{"compound": "Y(0001) on KBr(110) (rock salt structure)", "method": "ML-r2SCAN+rVV10 with HSE06 band edges", "E_c − E_F at the interface [eV]": 0.86}
{"compound": "Re(0001) on CeO2(110) (fluorite structure)", "method": "ML-r2SCAN+rVV10 with HSE06 band edges", "E_c − E_F at the interface [eV]": 0.71}
{"compound": "Zr(0001) on K-ended KMgF3(001) (cubic perovskite structure)", "method": "ML-r2SCAN+rVV10 with HSE06 band edges", "E_c − E_F at the interface [eV]": 2.83}
{"compound": "Li(110)/tetragonal zirconia-structured ZrO2(101)", "method": "ML-r2SCAN+rVV10 with HSE06 band edges", "E_c − E_F at the interface [eV]": 0.73}
{"compound": "CoAl(110)/diamond-structured C(110)", "method": "ML-r2SCAN+rVV10 with HSE06 band edges", "E_c − E_F at the interface [eV]": 4.13}
{"compound": "W(110)/Li2O(110)", "method": "ML-r2SCAN+rVV10 with HSE06 band edges", "E_c − E_F at the interface [eV]": 2.87}
{"compound": "Ir(111)/CaF2(110)", "method": "ML-r2SCAN+rVV10 with HSE06 band edges", "E_c − E_F at the interface [eV]": 5.15}
{"compound": "Tl(0001)/corundum-structured Al2O3(0001)", "method": "ML-r2SCAN+rVV10 with HSE06 band edges", "E_c − E_F at the interface [eV]": 4.79}